Output of a DFT surrogate:

## Nb4Ru5Al [P4/mmm], (113) surface
ML-DFT (r2SCAN) results
surface energy: 2.43 J/m²

## Zn2HgCdS4 (zinc mercury cadmium sulfide) [P-42m, tetragonal], (001) slab
ML-DFT (r2SCAN) results
surface energy: 0.48 J/m²